Predictions of a model fitted to DFT for possibly hypothetical materials (not first-principles results)

Calculations on CaSb2RuO8 in P2/m, no. 10 with ML-r2SCAN yield a vibrational Helmholtz free energy at 1000 K of -192 meV/atom.
With ML-r2SCAN shifted to the HSE06 gap, we obtain for Ba4Lu6S13 in Iba2, no. 45 a ν_d of 14.0.
Calculations on ZnRuCu in Imma, no. 74 with ML-r2SCAN+rVV10 yield a mass density of 9.7 g cm⁻³.
With ML-r2SCAN, we obtain for SrMgSi2Ge2O10 in P21, no. 4 a mean vibrational frequency of 454 cm-1.
With ML-r2SCAN, we obtain for La2PdGa2 in C2/m, no. 12 a longitudinal sound velocity v_L of 3.52 km s⁻¹.
Calculations on BaHf24Ga5Pt6Au5 in C2/m, no. 12 with ML-r2SCAN yield a real part ε_1 of the complex permittivity for 633 nm light of 1.4.
Calculations on C24H20InN10O2 in P-1, no. 2 with ML-r2SCAN+rVV10 yield an A_U of 5.6.
Calculations on BeZnTe2 in P-4m2, no. 115 with ML-r2SCAN+rVV10 and r2SCAN yield a longitudinal piezoelectric d constant maximised over direction of 1.7 pC/N.
Calculations on amorphous silicon lanthanum oxynitride (Si0.89La0.11O0.323N1.081) with ML-r2SCAN with HSE06's shift (remark: a learned potential made the glass; this method failed a lab check) yield a refractive index at 633 nm of 1.986.
Calculations on Ti9Ga2N6 in P2/m, no. 10 with ML-r2SCAN yield an atomic volume of 11.7 A^3/atom.
Calculations on Fe6Sb2As3P in P-3, no. 147 with ML-r2SCAN yield a maximum atomic magnetic moment μ_max of 2.53 μ_B.
Calculations on Ca8PtFe2 in C2/m, no. 12 with ML-r2SCAN yield a lowest-energy plasmon of 9.2 eV.
Calculations on MgCa2(PO4)2 in R-3m, no. 166 with ML-r2SCAN shifted to the HSE06 gap yield a birefringence at a wavelength of 589 nm of 0.0113.
With ML-r2SCAN, we obtain for Ti2ZnNi3 in P63/mmc a mean-field ordering temperature of 343 K.
With ML-r2SCAN+rVV10, we obtain for Cs5GeP3 in P-3, no. 147 a m_dh* of 3.9 m₀.
With ML-r2SCAN+rVV10, we obtain for Ga2Cu4Te3S2 in P-1, no. 2 (temp. 300 K) a volumetric heat capacity at constant volume of 1.78 MJ/(m³ K).
Calculations on SrPb2MgF8 in Pmmm with ML-r2SCAN shifted to the HSE06 gap yield a direct absorption coefficient at 589 nm of 0.0 per μm.
With ML-r2SCAN, we obtain for Bi14S5O5F22 in P-3m1, no. 164 a largest gap in the phonon spectrum of 46 cm-1.
Calculations on Zn3Ta2O8 in C2/c, no. 15 with ML-r2SCAN yield a κ_min of 1.06 W/mK.
Calculations on the orthorhombic Ni2Si(101)/TaN(10-11) (P-6m2) interface, lattice match 2 with ML-r2SCAN+rVV10 yield a junction contact potential of 0.82 eV.
Calculations on Sr2BiFeS5 in Pnma with ML-r2SCAN+rVV10 shifted to the HSE06 gap yield a Δn(λ → ∞) of 0.104.
With ML-r2SCAN shifted to the HSE06 gap, we obtain for K2Nb4O11 in R-3c, no. 167 a real part of the refractive index for E ∥ c at 589 nm of 2.38.
Calculations on CsLiCeBr6 in P-31c, no. 163 with ML-r2SCAN+rVV10 yield a gap to the next-higher conduction band of 0.00 eV.
Calculations on Ti6In2CO in Fm-3m with ML-r2SCAN yield an imaginary part of the dielectric constant due to interband transitions at 2 eV of 20.6.